crystal, symmetry, functional, result
Mo1 Ni5 Pt3 Rh2 Zn14, P222₁, ML-r²SCAN, largest local spin moment inside an integration sphere 0.93 μ_B
KMn3BO8, Cm, ML-r2SCAN+U, density of states effective mass for electrons 6.0 m₀